Machine-learning estimates, not calculations

| formula | theory | remark | work of separation [J/m²] |
|---|---|---|---|
| triclinic HfZrO₄(001) [baddeleyite (001)] with a δ-NbN(100) overlayer | ML-predicted r2SCAN+rVV10 | this method failed a lab check: work of separation | 1.78 |
| F-43m TaRuSb(110) on R-3m CuInO2(01-12) | ML-predicted r2SCAN+rVV10 | - | 2.2 |
| tetragonal SnO₂(101) with an orthorhombic YSi(010) overlayer | ML-predicted r2SCAN+rVV10 | this method failed a lab check: work of separation | 3.2 |
| Zr(0001) deposited on TiAl-terminated Ti₃AlC(111) | ML-predicted r2SCAN+rVV10 | this method has passed no lab check, and failed one on pairs that react | 3.82 |
| Immm Nb3B4(101) on Im-3m V(110) | ML-predicted r2SCAN+rVV10 | - | 5.11 |
| cubic BeSe(110) with a zinc-blende ZnTe(110) overlayer | ML-predicted r2SCAN+rVV10 | - | 0.17 |
| rhombohedral CuAlO₂(011̄2) with a cubic CsAu(110) overlayer | ML-predicted r2SCAN+rVV10 | - | 0.75 |
| wurtz-stannite Cu₂CdSiSe₄(010) with a bcc W(111) overlayer | ML-predicted r2SCAN+rVV10 | this method failed a lab check: work of separation | 2.28 |
| tetragonal NbAs(103) with a β-WP₂(010) overlayer | ML-predicted r2SCAN+rVV10 | - | 1.18 |
| monoclinic Hf₂Te(001) with a tetragonal Ti₂N(110) overlayer | ML-predicted r2SCAN+rVV10 | - | 2.29 |
| tetragonal ZrO₂(001) with a cubic InAs(110) overlayer | ML-predicted r2SCAN+rVV10 | - | 0.46 |
| rhombohedral SnSb₂Te₄(0001) with a cubic TaC(100) overlayer | ML-predicted r2SCAN+rVV10 | this method failed a lab check: work of separation | 0.68 |
| ferroelectric orthorhombic ZrO₂(100) with a C15 MgCu₂(110) overlayer | ML-predicted r2SCAN+rVV10 | this method failed a lab check: work of separation | 1.39 |
| cubic CdTe(111)B with a hexagonal ZrB₂(0001) overlayer | ML-predicted r2SCAN+rVV10 | this method failed a lab check: work of separation | 2.54 |
| Cu(111) deposited on LaOCl(001) | ML-predicted r2SCAN+rVV10 | this method failed a lab check: a work of adhesion's change between two substrates | 0.5 |
| Fd-3m LaNi2(110) on Pm-3m BaSnO3(100) | ML-predicted r2SCAN+rVV10 | this method failed a lab check: work of separation | 2.98 |
| MAX-phase V₂GaC(0001) with a hexagonal Ti₂AlC(0001) overlayer | ML-predicted r2SCAN+rVV10 | - | 5.4 |
| tetragonal AgInS₂(101) with a tetragonal MgSiAs₂(101) overlayer | ML-predicted r2SCAN+rVV10 | - | 1.08 |
| Ni(111) deposited on Mo-terminated Mo₃Si(001) | ML-predicted r2SCAN+rVV10 | this method has passed no lab check, and failed one on pairs that react | 3.89 |
| cubic Mo₃Ga(100) with a tetragonal CuAl₂(101) overlayer | ML-predicted r2SCAN+rVV10 | - | 4.32 |
| tetragonal Pr₂O₂Te(101) with a rhombohedral RbLuSe₂(0001) overlayer | ML-predicted r2SCAN+rVV10 | - | 0.7 |
| P6/mmm HfB2(11-20) on P6/mmm ZrB2(10-11) | ML-predicted r2SCAN+rVV10 | - | 4.09 |
| cubic ScSe(100) with a cubic CoAl(110) overlayer | ML-predicted r2SCAN+rVV10 | - | 1.89 |
| rhombohedral HgIn(011̄2) with a cubic YZn(110) overlayer | ML-predicted r2SCAN+rVV10 | - | 2.02 |